# Properties predicted by machine learning for known or invented materials (not first-principles results)

ZnBaSb₂ (#62)
functional: ML-r²SCAN+rVV10
plasma energy ħω_p: 0.88 eV

ordered In₀.₅Ga₀.₅Sn₃ (#123)
functional: ML-r2SCAN
plasma energy ħω_p: 9.03 eV

La₈Ge₃PS₄ (#166)
functional: ML-r2SCAN
plasma energy ħω_p: 2.47 eV

MnFe2ZrN (P4/mmm)
functional: ML-r2SCAN
plasma energy ħω_p: 3.32 eV

Ni₅MgAl₄ (#123)
functional: ML-r2SCAN
plasma energy ħω_p: 6.36 eV

ZnRuTi₂ (#123)
functional: ML-r2SCAN
plasma energy ħω_p: 2.83 eV

In₆IrBa (#9)
functional: ML-r2SCAN
plasma energy ħω_p: 3.44 eV

Ir₄RuSc (#216)
functional: ML-r2SCAN
plasma energy ħω_p: 3.98 eV

Ir₄PtNb₅ (#123)
functional: ML-r2SCAN
plasma energy ħω_p: 6.93 eV

Sn₂PdNi (#38)
functional: ML-r2SCAN
plasma energy ħω_p: 5.95 eV

PtRh₆Fe (#123)
functional: ML-r2SCAN
plasma energy ħω_p: 5.14 eV

In₂ZnCa (#63)
functional: an ML model of the bands' velocities (r²SCAN, with PBEsol's spin-orbit correction)
Drude plasma frequency calculated with r2SCAN: 4.45 eV